At the ML-r2SCAN level, In₅Sr₃ (space group I4/mcm, #140) shows a formation energy of -0.5 eV/atom. At the ML-r2SCAN+rVV10 level, In₄SSe₂ (space group Pnnm, #58) shows a formation energy of -0.5 eV/atom.